Estimates for ideal, clean interfaces

| compound | method | remark | interfacial work of separation [J m⁻²] |
|---|---|---|---|
| tetragonal PbClF(001) on an orthorhombic LiC(011) substrate | ML-r2SCAN+rVV10 | - | 0.3 |
| orthorhombic perovskite-type LaGaO3(100) covered by Pt(111) | ML-r2SCAN+rVV10 | this method failed a lab check: a work of adhesion's change between two substrates | 1.4 |
| monoclinic HfTe3(001) on an orthorhombic FeAl3Si2(001) substrate | ML-r2SCAN+rVV10 | - | 1 |
| hexagonal NbSe2(0001) on a tetragonal TaO2(101) substrate | ML-r2SCAN+rVV10 | - | 1.2 |
| B-terminated aluminium diboride-type YB2(0001) covered by K(110) | ML-r2SCAN+rVV10 | this method has passed no lab check, and failed one on pairs that react | 1.9 |
| F-43m GaN(110) on P3121 B2O3(01-11) | ML-r2SCAN+rVV10 | - | 0.8 |
| B1 ThSe(100) on a cubic LiBr(100) substrate | ML-r2SCAN+rVV10 | this method failed a lab check: work of separation | 0.5 |
| cubic RuAl(100) on a hexagonal K3Bi(10-11) substrate | ML-r2SCAN+rVV10 | this method failed a lab check: work of separation | 1.6 |
| rock-salt ThGe(100) on a cubic NbC(100) substrate | ML-r2SCAN+rVV10 | - | 2 |
| Imma BaAg2(112) on Fm-3m YH2(111) | ML-r2SCAN+rVV10 | - | 1 |
| Pm-3m ErMg(110) on C2/m Ni3Sn4(100) | ML-r2SCAN+rVV10 | - | 3 |
| tetragonal MoSi2(001) on an orthorhombic YGe3(010) substrate | ML-r2SCAN+rVV10 | - | 2.7 |
| cubic Ta3Al2C(100) on a γ-Ni(100) substrate | ML-r2SCAN+rVV10 | - | 4.8 |
| I4/mmm Mn2Au(001) on Pm-3m Cu3Au(100) | ML-r2SCAN+rVV10 | - | 2.8 |
| tetragonal V3B2(100) on an orthorhombic RuAs2(001) substrate | ML-r2SCAN+rVV10 | this method failed a lab check: work of separation | 4.4 |
| cubic NdSe(100) on a cubic Mo3Ga(110) substrate | ML-r2SCAN+rVV10 | - | 2.5 |
| O-terminated delafossite-type PtCoO2(0001) covered by Ti(0001) | ML-r2SCAN+rVV10 | this method has passed no lab check, and failed one on pairs that react | 6.8 |
| cubic NaCl(100) on a rhombohedral RbLaSe2(0001) substrate | ML-r2SCAN+rVV10 | - | 0.2 |
| P63/mmc Be(10-11) on P4/mmm MnAl(001) | ML-r2SCAN+rVV10 | - | 3.7 |
| scheelite-type PbWO4(001) covered by La(001) | ML-r2SCAN+rVV10 | this method failed a lab check: a work of adhesion's change between two substrates | 1.6 |
| CrB-type TaB(111) on an orthorhombic RuSb2(110) substrate | ML-r2SCAN+rVV10 | this method failed a lab check: work of separation | 2.1 |
| ε-ZnO2H2(001) on a SiO2(001) [I-42d] substrate | ML-r2SCAN+rVV10 | - | 2.9 |
| hexagonal FeSn(0001) on a cubic Laves phase NdMg2(111) substrate | ML-r2SCAN+rVV10 | - | 2.6 |
| cubic InSb(100) on a cubic BaS(100) substrate | ML-r2SCAN+rVV10 | - | 0.6 |
| R-3m B6O(01-12) on Pna21 ZnSiN2(010) | ML-r2SCAN+rVV10 | - | 3.8 |
| cubic CoAl(100) on an orthorhombic PbO(100) substrate | ML-r2SCAN+rVV10 | this method failed a lab check: work of separation | 1.5 |
| MnP-type PtSi(210) covered by RuAl(110) | ML-r2SCAN+rVV10 | this method has passed no lab check, and failed one on pairs that react | 3.1 |
| orthorhombic SrZrO3(001) on a cubic CsPbCl3(100) substrate | ML-r2SCAN+rVV10 | - | 0.9 |
| cubic CuI(110) on an orthorhombic LaYO3(100) substrate | ML-r2SCAN+rVV10 | - | 0.9 |
| tetragonal NbPd3(001) on a cubic RbCl(110) substrate | ML-r2SCAN+rVV10 | this method failed a lab check: work of separation | 0.6 |
| hexagonal Mo2GaC(0001) on a cubic PbSe(100) substrate | ML-r2SCAN+rVV10 | this method failed a lab check: work of separation | 2.8 |
| orthorhombic Cr3C2(001) on an orthorhombic K2Se3(010) substrate | ML-r2SCAN+rVV10 | this method failed a lab check: work of separation | 2.8 |